Machine-learning estimates for real and hypothetical materials (not calculations)

Within ML-r2SCAN+rVV10 shifted to the HSE06 gap, C12H4Cl6 (C2/c) is found to have a predicted absorption onset energy minus bandgap of 0.101 eV.
H3I6NdSr3 (P21) was studied in ML-r2SCAN and r2SCAN+rVV10, where its normal-incidence reflectivity from ε∞ equals 0.117.
Ni3S (Pnma) was studied in ML-r2SCAN meta-GGA, where its stiffness coefficient c66 equals 60.0 GPa.
MoCuAu2 (P4/mmm) was studied in ML-r2SCAN meta-GGA, where its atomisation energy per atom equals 4.03 eV per atom.
BBa2BiS5 (Cmc21) was studied in ML-r2SCAN+rVV10 and r2SCAN, where its maximum longitudinal piezoelectric strain coefficient equals 6.9 pC/N.
Within ML-r2SCAN meta-GGA, Co3Al2Si2 (P4/mmm) is found to have a longitudinal elastic wave velocity (vl) of 7.62 km s⁻¹.
Within ML-r2SCAN meta-GGA, Hf3Ru2Sr2 (C2/m) is found to have a largest intraband plasma frequency of 3.32 eV.
Mo15O37Br3 (C2/m) was studied in ML-r2SCAN meta-GGA, where its unsigned degree of spin polarisation at EF equals 38.2 %.
Within ML-r2SCAN + SOC, S3SeSnZr (Pmn21) is found to have a r2SCAN+SOC band gap of 0.38 eV.
Within ML-r2SCAN meta-GGA, BaO6V2 (P21/c) (for T = 300 K) is found to have a κL of 2.21 W m-1 K-1.
Within ML-r2SCAN meta-GGA, NRuTa3 (Cmcm) is found to have a stiffness coefficient c33 of 470 GPa.
Cu5Ga2 (C2/c) was studied in ML-r2SCAN meta-GGA, where its 450 nm reflectance equals 55.1 %.
glassy Co-Ta-Zn (22 at.% Ta and 7 at.% Zn, balance Co) was studied in ML-r2SCAN meta-GGA (remark: a learned potential made the glass), where its average CN equals 12.5.
glassy Ni-Y-B (15 at.% Y and 10 at.% B, balance Ni) was studied in ML-r2SCAN meta-GGA (remark: a learned potential made the glass), where its average CN equals 11.5.
Within ML-r2SCAN meta-GGA, Ca3In7Ir4 (C2/m) is found to have a 633 nm reflectance of 60.9 %.
AgIr2O7 (Imma) was studied in ML-r2SCAN meta-GGA, where its Young's modulus of elasticity equals 192 GPa.
Si3Ta3W2 (P63/mcm) was studied in ML-r2SCAN meta-GGA, where its magnetic moment per atom equals 0.000 μB per atom.
CuGa3Sc4 (Pmm2) was studied in ML-r2SCAN meta-GGA, where its density equals 4.90 g cm⁻³.
Within ML-r2SCAN+rVV10 and r2SCAN, K3Se4Ta (P21) is found to have a h⁺ polaron binding energy of 72 meV.
Sr-terminated orthorhombic perovskite-type SrSnO3 (010) covered by Pb (111) was studied in ML-r2SCAN+rVV10 (remark: this method failed a lab check), where its work of adhesion (lesser of the work of separation and twice the metal surface energy) equals 0.54 J/m².
Ca5Mg2Sn (I4/mcm) was studied in ML-r2SCAN meta-GGA, where its 650 nm reflectance equals 62.8 %.
ScCu15Al4 (P4/mmm) was studied in ML-r2SCAN meta-GGA, where its r.m.s. Fermi speed equals 7.04 ×10⁵ m/s.
Within ML-r2SCAN+rVV10, the Fm-3m SrF2 (110)/Pm-3m SrZrO3 (100) interface is found to have an interface dipole of -0.71 eV.
Within ML-DD-r2SCANH with spin-orbit coupling, As16S15Sb2Si15 (P1) is found to have an offset of the lowest direct gap above the band gap computed with DD-r²SCANH of 0.132 eV.
Mg3BeGe3W12S16 (P21/c) was studied in ML-r2SCAN meta-GGA, where its m*_DOS,h equals 2.47 m_0.
IrO6PoSn (P-42m) was studied in ML-r2SCAN meta-GGA, where its cohesion energy calculated with SO coupling equals 4.21 eV per atom.
Within ML-r2SCAN+rVV10 shifted to the HSE06 gap, Br8H2NpRb (P1) is found to have a RI (long-wavelength limit) of 1.91.
Within ML-r2SCAN meta-GGA, Cs2HgN12 (Pca21) is found to have an energy separation between the two highest valence bands of 0.000 eV.
Within ML-r2SCAN meta-GGA, Ga3Pd6Pt7Sn2Y2 (P-4m2) is found to have a 550 nm reflectance of 55.7 %.
Within ML-r2SCAN+rVV10, BrCd5Cl6H2S (R3m) is found to have a transverse elastic wave velocity vt of 1.52 km s⁻¹.
Within ML-r2SCAN+rVV10 shifted to the HSE06 gap, C7H5F2O2Re (P21/m) is found to have a RI (long-wavelength limit) of 1.85.
Within ML-r2SCAN+rVV10, RhIrS4 (P2/m) is found to have a Poisson's ratio ν of 0.303.